ML estimates for materials that may not exist (not calculations):

[ML-r2SCAN+rVV10] tetragonal PdUKTe₄ (P4/nmm): ΔH_f = -0.84 eV/atom
[ML-DFT-r2SCAN] hexagonal Pd₃ErSi₂ (P6mm): ΔH_f = -0.88 eV/atom
[ML-DFT-r2SCAN] orthorhombic PtPd₆Ag₄ScSm (Imm2): ΔH_f = -0.49 eV/atom
[ML-DFT-r2SCAN] rhombohedral Fe₉Ti₂Er (R3̄m): ΔH_f = -0.12 eV/atom
[ML-r2SCAN+rVV10] CaTiAu2Sn2 (I-42d): ΔH_f = -0.60 eV/atom
[ML-DFT-r2SCAN] orthorhombic SnInY (Cmcm): ΔH_f = -0.60 eV/atom
[ML-DFT-r2SCAN] Y3Ti3Au8O4 (Immm): ΔH_f = -1.68 eV/atom
[ML-DFT-r2SCAN] tetragonal Ni₂Co₇UGe₆ (I4/mmm): ΔH_f = -0.17 eV/atom
[ML-DFT-r2SCAN] Mg8V5O16 (I41/acd): ΔH_f = -2.84 eV/atom
[ML-DFT-r2SCAN] Zr2MnZn2 (C2/m): ΔH_f = -0.22 eV/atom
[ML-DFT-r2SCAN] NbPtAu2 (P4/mmm): ΔH_f = -0.25 eV/atom
[ML-r2SCAN+U+rVV10] orthorhombic strontium gallate (SrGa₂O₄) (C222₁): ΔH_f = -2.49 eV/atom